Neural-network predictions (not calculations):

ML-r2SCAN with HSE06 band edges run on SrGe₂P₂ (P4₂mc, No. 105), Va_Sr defect, in the growth that favours it most (remark: further charges may be stable) finished: formation energy for E_F in the middle of the band gap = 0.6 eV
ML-r2SCAN with HSE06 band edges run on barium tetragermanate-type BaSi₄O₉ (P321, No. 150), F_O defect, in the growth that favours it most (remark: further charges may be stable) finished: formation energy for E_F in the middle of the band gap = 0.4 eV